Estimated by a model fitted to DFT

cubic HfW$_{2}$ (110) on a cubic ScB$_{12}$ (100) substrate by surrogate r2SCAN+rVV10 => interfacial work of separation 5.71 J m-2
Ir (001) on top of TaN (10$\bar{1}$1) (ε-TaN type) by surrogate r2SCAN+rVV10 (remark: this method has passed no lab check, and failed one on pairs that react) => interfacial work of separation 4.35 J m-2
Fm-3m Ca(111) on Pbcn Mo2C(101) by surrogate r2SCAN+rVV10 => interfacial work of separation 2.44 J m-2
Pm-3m PrHg(100) on R-3m RbNdSe2(10-14) by surrogate r2SCAN+rVV10 (remark: this method failed a lab check: work of separation) => interfacial work of separation 1.12 J m-2